Estimates, from a fitted model

Columns: ML-estimated linear thermal expansion coefficient [ppm/K]; ML-estimated melting point [K]; ML-estimated polycrystalline bulk modulus [GPa]; ML-estimated highest phonon frequency [cm^-1]; ML-estimated enthalpy of formation ΔH_f [eV atom⁻¹]
ZrSrCl6 | 21.1 850 16.3 340 -2.4
Ni0.18Co0.82O | 11.7 1800 176 520 -1.3
Bi4Cu12S13 | 13.6 970 43.5 330 -0.32
Ba2Si6Sc6S23 | 11.2 1400 46.8 580 -1.6
LuSi4 | 10.1 1300 98 440 -0.26
Fm-3m AgSn0.4Bi0.6Se2 | 19.6 950 52 180 -0.30
MgIr2O5 | 6.3 1700 210 750 -1.4
LaNb2O7Rb | 12.0 1700 77 910 -3.1
Bi0.66Sb0.34 | 12.6 650 35.7 120 -0.02
Fd-3m Ta2Co2O7 | 7.8 2000 184 850 -2.4
Li3LaMg0.06Cr0.94 | 23.4 690 24.3 360 0.07
VMg2O5H | 9.8 1400 83 2000 -2.5
Fe6La4Li12K6O21 | 17.6 1400 74 720 -2.2
Na0.01Li0.99GdW2O8 | 11.2 1500 112 920 -2.7
CdCeSi2 | 13.7 1500 83 360 -0.52
Co2.99Y0.01Sb2 | 12.8 1300 132 290 -0.13